Rough figures, taken from calculations and perturbed at random

Q: What does approximate HSE06 give for the Hf vacancy and a vacant O site side by side in monoclinic HfO2 (remark: the host may rearrange around v_Hf–v_O(0); the host may rearrange around v_Hf(0))?
A: The binding energy in the neutral charge state is 5.89 eV.